Rough figures, taken from calculations and perturbed at random

crystal, symmetry, case, functional, remark, result
HfZrO4, Pc, "Al on Zr's site next to F on O's site, an ordered alloy", approximate hybrid DFT (HSE06), -, "binding energy ((Al_{Zr}–F_{O})⁻² formed from Al_{Zr}⁻¹ + F_{O}⁻¹, energy released on pairing) 0.17 eV"
4H-SiC, P63mc, "P on Si's site next to vanadium (V, which isn't a vacancy) on Si's site", approximate hybrid DFT (HSE06), -, "binding energy (neutral defects, energy released on pairing) 1.55 eV"
zinc telluride (ZnTe), F-43m, Cl_{Te}–V_{Te}, approximate hybrid DFT (HSE06), the host may rearrange around Cl_Te–v_Te(-1); the host may rearrange around Cl_Te(-1); v_Te can rearrange into a lower defect, "binding energy ((Cl_{Te}–V_{Te})⁻¹ formed from Cl_{Te}⁻¹ + V_{Te}⁰, energy released on pairing) 1.33 eV"
α-Al2O3, R-3c, Cl on O's site next to Cl on O's site, approximate hybrid DFT (HSE06), the host may rearrange around Cl_O(-1), "binding energy ((Cl_{O}–Cl_{O})⁰ formed from Cl_{O}⁻¹ + Cl_{O}⁺¹, energy released on pairing) 1.42 eV"
c-silicon, -, In_{Si}–Fᵢ, approximate hybrid DFT (HSE06), -, "binding energy (Fermi energy at the valence band edge, energy released on pairing) 0.48 eV"
wurtzite gallium nitride, -, F_{N}–Fe_{Ga}, approximate hybrid DFT (HSE06), -, "binding energy (Fermi energy at the valence band edge, energy released on pairing) 0.13 eV"
hafnium silicate (HfSiO₄), I4₁/amd, B_{Si}–N_{O}, approximate hybrid DFT (HSE06), -, "binding energy (Fermi energy at mid-gap, energy released on pairing) -0.36 eV"
β-silicon nitride, P6₃/m, C_{Si}–V_{N}, approximate hybrid DFT (HSE06), C_Si–v_N(-3) can rearrange into a lower defect; C_Si–v_N can rearrange into a lower defect, "binding energy ((C_{Si}–V_{N})⁻³ formed from C_{Si}⁻² + V_{N}⁻¹, energy released on pairing) 1.65 eV"